* intermetallic RuAl3 in P42/mnm, tetragonal: ML-r²SCAN+rVV10 conduction-band effective mass 0.7 m_e
* Se6H3N5 in P21/c: ML-r²SCAN+rVV10 conduction-band effective mass 1.7 m_e
* La3Al5GeO14 in P3, trigonal: ML-DFT-r2SCAN conduction-band effective mass 0.7 m_e
* NdZr3F15 (neodymium zirconium fluoride) in R3m, rhombohedral: ML-DFT-r2SCAN conduction-band effective mass 15 m_e
* Ba3MnTiO7 in I4mm: ML-r²SCAN+U conduction-band effective mass 0.6 m_e
* PdV3O9 (palladium vanadium oxide) in C2/c, monoclinic: ML-r²SCAN+rVV10 conduction-band effective mass 1.6 m_e
* BaSBr in Immm, orthorhombic, carriers: electrons: ML-HSE06 with spin-orbit coupling where it matters, over all directions conduction-band effective mass 0.8 m_e
* K2Sr2MnSe4 (potassium strontium manganese selenide) in C2/m, monoclinic: ML-r²SCAN+rVV10 conduction-band effective mass 0.7 m_e
* Li2NiMn3O8 (lithium nickel manganese oxide) in P4332, cubic: ML-r²SCAN+U conduction-band effective mass 1.5 m_e
* TlCdSbCl6 in P312, trigonal: ML-r²SCAN+rVV10 conduction-band effective mass 1.0 m_e
* O7H6N4S3 in P-1, triclinic: ML-r²SCAN+rVV10 conduction-band effective mass 1.7 m_e
* NdY4MoN7 (neodymium yttrium molybdenum nitride) in Cm, monoclinic: ML-DFT-r2SCAN conduction-band effective mass 1.1 m_e
* UF3N in C2/m: ML-r²SCAN+rVV10 conduction-band effective mass 25 m_e
* Ac2PbAt2 in R-3m, rhombohedral: ML-r²SCAN+rVV10 conduction-band effective mass 0.4 m_e
* Na2BeSi3O8 in P1, triclinic: ML-DFT-r2SCAN conduction-band effective mass 0.5 m_e
* Na7CuPt8As8S16 in P1, triclinic: ML-r²SCAN, over all directions conduction-band effective mass 0.7 m_e